Approximate values: calculated results with some random noise added.

Result for monolayer Bi2Te3 on TiN(100) (remark: this method failed a lab check: a barrier's change between two contacts, against spectra), approximate r2SCAN+rVV10 with HSE06 band edges level, p-type SBH: 1.95 eV.
The table lists the approximate r2SCAN+rVV10 with HSE06 band edges p-type SBH for yttrium monosilicide (010) [Cmcm] on top of magnesium chloride (0001) [P$\bar{3}$m1] (remark: this method failed a lab check: a barrier's change between two metals on one substrate) as about 7.4 eV.
For the p-type SBH for NdHg(111) [Pm$\bar{3}$m] on top of niobium pentoxide (100) [C2/c] (remark: this method failed a lab check: a barrier's change between two metals on one substrate; 4f levels left out), the approximate r2SCAN+rVV10 with HSE06 band edges value is 3.96 eV.
When tantalum(110) [Im$\bar{3}$m] on top of lanthanum vanadate (010) [P2$_1$/c] (remark: this method failed a lab check: a barrier's change between two metals on one substrate) is treated with approximate r2SCAN+rVV10 with HSE06 band edges, the p-type SBH is 4.09 eV.
For a system consisting of monolayer GaTe on Sn(101) (remark: this method failed a lab check: a barrier's change between two contacts, against spectra), the approximate r2SCAN+rVV10 with HSE06 band edges p-type SBH is about 1.6 eV.
Q: What is the approximate r2SCAN with HSE06 band edges p-type SBH for the Pd$_3$Sn/silicon(100) contact (remark: this method failed its lab check)? A: 0.86 eV.
Approximate r2SCAN with HSE06 band edges puts the p-type SBH for the largely disordered strontium–a-HfSiO$_4$ interface, with 7 O/nm² at the interface (remark: a learned potential made the glass; doubtful) at about 5.1 eV.
Property: p-type SBH; system: tantalum dioxide (100) [P4$_2$/mnm] on top of RbHoS$_2$(10$\bar{1}$4) [R$\bar{3}$m] (remark: this method failed a lab check: a barrier's change between two metals on one substrate; 4f levels left out); approximate r2SCAN+rVV10 with HSE06 band edges value: 1.75 eV.
For the bismuth/In$_2$AsP(001) contact (remark: this method failed a lab check: a barrier's change between two contacts on one III–V crystal; this method failed a lab check: a barrier's change between two nitrides or other such compounds on Si or Ge), we find the approximate r2SCAN with HSE06 band edges p-type SBH to be 0.38 eV.
In the case of YNi5 on 4H-SiC(0001) (remark: this method failed its lab check), the p-type SBH from approximate r2SCAN with HSE06 band edges is about 1.07 eV.
